Surrogate-model predictions

* film of orthorhombic Mo₂C(111) on cubic Fe(110): ML-estimated r2SCAN+rVV10 interface separation energy 4 J/m²
* film of cubic V(110) on hexagonal YSi₂(112̄0): ML-estimated r2SCAN+rVV10 interface separation energy 3.41 J/m²
* R-3c Ga2O3(10-11) on R-3 BaSnF6(01-12): ML-estimated r2SCAN+rVV10 interface separation energy 1.02 J/m²
* I4/mmm NbPd3(112) on R-3m RbTbS2(10-14): ML-estimated r2SCAN+rVV10 (remark: this method failed a lab check: work of separation) interface separation energy 1.39 J/m²
* film of hexagonal TaGe₂(0001) on hexagonal V₂GaC(0001): ML-estimated r2SCAN+rVV10 interface separation energy 5.33 J/m²
* Cmcm YGe(001) on Immm CsS(101): ML-estimated r2SCAN+rVV10 (remark: this method failed a lab check: work of separation) interface separation energy 1.24 J/m²
* P63/mmc Ti2InN(0001) on P4/nmm ZrSiSe(001): ML-estimated r2SCAN+rVV10 interface separation energy 2.71 J/m²
* film of cubic K₂O(111) on cubic AlAs(111)B: ML-estimated r2SCAN+rVV10 interface separation energy 1.68 J/m²
* P63/mmc Ta4AlC3(0001) on F-43m ZnSe(111)A: ML-estimated r2SCAN+rVV10 (remark: this method failed a lab check: work of separation) interface separation energy 2.11 J/m²
* film of orthorhombic ScGe(111) on tetragonal TaP(001): ML-estimated r2SCAN+rVV10 interface separation energy 3.64 J/m²
* film of cubic Pb(100) on tetragonal SnO₂(100): ML-estimated r2SCAN+rVV10 (remark: this method failed a lab check: work of separation) interface separation energy 0.62 J/m²
* film of hexagonal Nb₂AlC(0001) on hexagonal LaGa₂(0001): ML-estimated r2SCAN+rVV10 interface separation energy 3.74 J/m²
* film of monoclinic HfSe₃(001) on tetragonal ZrO₂(100): ML-estimated r2SCAN+rVV10 interface separation energy 0.6 J/m²
* P63/mmc Hf(10-11) on Fm-3m NdSe(100): ML-estimated r2SCAN+rVV10 interface separation energy 1.93 J/m²
* film of cubic SmRh(110) on rhombohedral Ga₂O₃(011̄2): ML-estimated r2SCAN+rVV10 (remark: this method failed a lab check: work of separation) interface separation energy 2.48 J/m²
* film of cubic AcH₂(110) on tetragonal Cu₂S(101): ML-estimated r2SCAN+rVV10 (remark: this method failed a lab check: work of separation) interface separation energy 1.91 J/m²